Approximate values from a learned model for known or invented materials (not calculations).

With ML-r2SCAN, we obtain for In2Ta3Se6 (R32) a product of resistivity and electron mean free path along the least favourable axis of 217 ×10⁻¹⁶ Ω m².